Output of a DFT surrogate for materials that may not exist:

Mg$_{2}$Cu$_{2}$Au$_{3}$ in Cmmm, (010) slab by ML-r²SCAN → work function 4.52 eV
PdBi$_{2}$/diamond(111) interface by ML-r²SCAN with HSE06 band edges (remark: this method failed a lab check) → n-type SBH 4.07 eV
monolayer GaTe on NbN(100) by ML-r²SCAN+rVV10 with HSE06 band edges (remark: this method failed a lab check) → n-type SBH 0.28 eV
MnGaAcO$_{4}$ in P4$_{1}$22 by ML-r²SCAN+U → electron effective mass m* 0.36 m_e
NbAlSi5NiIr3 in P3m1 by ML-r²SCAN → bare plasma frequency ω$_{pl}$ 4.22 eV
BaCrHfO6 in P1 by ML-r²SCAN → electron effective mass m* 15.4 m_e
GeSe2 in Fdd2, Sb on Ge's site by ML-HSE (remark: further charges may be stable) → (+1/0) level relative to the valence band maximum 1.29 eV
Mg3AsN in P21/m by ML-r²SCAN+rVV10 → electron effective mass m* 0.28 m_e